## C₁₃H₁₂N₄O₃S [P2₁/m, No. 11]
ML-r²SCAN+rVV10 results
estimated band gap: 2.37 eV

## Ge₂Pt₅ [Cccm, No. 66]
ML-r²SCAN results
estimated band gap: 0.00 eV

## Ag₂Co₃Er₁₈I₃₃Rb [P-1, No. 2]
ML-r²SCAN+rVV10 results
remark: 4f levels left out
estimated band gap: 0.21 eV

## Ba₂InNi₄Si₃ [P-4m2, No. 115]
ML-r²SCAN results
estimated band gap: 0.00 eV